Estimated by a model fitted to DFT

When Au(i)(+3) in HfSiO4 (I41/amd) (zircon-type) is calculated with ML-predicted HSE06, the migration barrier is 1.07 eV.
When Sr substituting for Al paired with a Ti atom occupying an Al site in α-Al2O3 (R-3c) is calculated with estimated HSE06 (remark: shallow levels aren't counted), the transition level above valence band (0/-1) is 4.7 eV.
We ran ML-HSE06 on Lu on Hf's site next to P on O's site in monoclinic HfO2 (P21/c) (remark: shallow levels aren't counted) and found that its E_C − ε(+4/+2) is 3.52 eV.
When Mn on Ga's site next to Sn on Ga's site in zinc-blende GaAs is calculated with ML-predicted HSE06, the reaction energy gain for Mn_Ga(0) + Sn_Ga(+1) → Mn_Ga–Sn_Ga(+1) is 0.1 eV.